Estimates for ideal, clean interfaces

compound, functional, remark, work of separation (WoS) [J m-2]
R-3c LaAlO3(11-20) on P-3m1 Hf2N2S(0001), ML-predicted r2SCAN+rVV10, -, 1.4
Pnma PtSi(101)/Cmcm ZrSi2(021), ML-predicted r2SCAN+rVV10, -, 2.9
P63/mmc AuSn(0001)/R-3m RbDyO2(10-14), ML-predicted r2SCAN+rVV10, this method failed a lab check: work of separation, 0.9
Pbam Ca2SnO4(101)/R-3m AgInO2(01-12), ML-predicted r2SCAN+rVV10, -, 1.3
I41/amd Mo2N(101)/P-3m1 PtSe2(0001), ML-predicted r2SCAN+rVV10, -, 2.3
P63/mmc V2GaC(0001) on Cc Cu2SnS3(010), ML-predicted r2SCAN+rVV10, this method failed a lab check: work of separation, 3.5
I4/mcm RbN3(001) on P-3m1 MgCl2(0001), ML-predicted r2SCAN+rVV10, -, 0.2
P21/m HfTe3(001)/P21/c Ca3WO6(001), ML-predicted r2SCAN+rVV10, this method failed a lab check: work of separation, 0.5